{"formula": "single-layer MoSSe (S side down) contacted by ZrC(100)", "xc": "ML-r2SCAN+rVV10 with HSE06 band edges", "remark": "this method failed a lab check", "ΦBn [eV]": 0.13}